Surrogate-model predictions

At the ML-estimated HSE06 level, Se on Si's site next to interstitial Cu in diamond cubic Si in Fd-3m shows a binding energy (positive if they attract) (Fermi level at the valence band's top) of -0.68 eV. According to ML-predicted HSE06, the Ge_Al–P_Al center in alpha-aluminum(III) oxide in #167 has a binding energy (positive if they attract) (Ge_Al(+1) + P_Al(+2) → Ge_Al–P_Al(+3)) of -0.79 eV. According to estimated HSE06, the Ga_Ge–Zn_Ge center in germanium-I has a binding energy (positive if they attract) (Ga_Ge(-1) + Zn_Ge(-2) + h⁺ → Ga_Ge–Zn_Ge(-2)) of -0.38 eV. At the ML-estimated HSE06 level, the Lu_Hf–Te_O center in m-hafnium(IV) oxide shows a binding energy (positive if they attract) (Lu_Hf(-1) + Te_O(0) → Lu_Hf–Te_O(-1)) of 0.3 eV. At the surrogate HSE06 level, B on Hf's site next to a vacancy of Hf in HfZrO4 in Pc (an ordered alloy) shows a binding energy (positive if they attract) (Fermi level at the host's own trapped hole's level) of 0.72 eV. According to ML-estimated HSE06, the Se_C–O_i center in 4H-carborundum has a binding energy (positive if they attract) (Se_C(+2) + O_i(0) → Se_C–O_i(+2)) of -0.03 eV. At the surrogate HSE06 level, Ti on Al's site next to interstitial La in rhombohedral LaAlO3 in R-3c shows a binding energy (positive if they attract) (Fermi level at the valence band's top) of -0.19 eV. According to ML-estimated HSE06, Si on Zr's site next to Zn on Zr's site in monoclinic ZrO2 in P21/c has a binding energy (positive if they attract) (Si_Zr(0) + Zn_Zr(-2) → Si_Zr–Zn_Zr(-2)) of 0.68 eV. According to estimated HSE06, the Lu_Ga–O_As center in zinc blende gallium monoarsenide in #216 has a binding energy (positive if they attract) (Fermi level at mid-gap) of 0.88 eV. According to ML-predicted HSE06, the Fe_Zn–Sc_Ga center in InGaZnO4 (indium gallium zinc oxide) in #10 (alloy with ordered site occupancy) has a binding energy (positive if they attract) (Fe_Zn(0) + Sc_Ga(0) → Fe_Zn–Sc_Ga(0)) of 0.1 eV. At the ML-HSE06 level, Mn on Hf's site next to Sn on Si's site in HfSiO4 in I41/amd shows a binding energy (positive if they attract) (Mn_Hf(+2) + Sn_Si(0) → Mn_Hf–Sn_Si(+2)) of 0.24 eV. At the surrogate HSE06 level, the Ba_Si–Ga_Si center in zinc blende Si0.5Ge0.5 (alloy with ordered site occupancy) shows a binding energy (positive if they attract) (Ba_Si(-1) + Ga_Si(-1) → Ba_Si–Ga_Si(-2)) of -0.09 eV. According to estimated HSE06, the As_N–O_i center in wurtzite gallium mononitride in #186 has a binding energy (positive if they attract) (between neutral defects) of 0.08 eV. At the surrogate HSE06 level, the W_Ga–Ga_i center in monoclinic gallium sesquioxide shows a binding energy (positive if they attract) (W_Ga(+2) + Ga_i(+3) → W_Ga–Ga_i(+5)) of -1.75 eV. At the ML-predicted HSE06 level, the N_O–Nb_Ce center in ceria (ceric oxide) in #225 shows a binding energy (positive if they attract) (N_O(+4) + Nb_Ce(+1) → N_O–Nb_Ce(+5)) of 0.44 eV. According to ML-estimated HSE06, the Al_Ga–Li_i center in CuAu-I ordered In0.5Ga0.5As in #115 (alloy with ordered site occupancy) has a binding energy (positive if they attract) (Fermi level at the valence band's top) of -0.06 eV.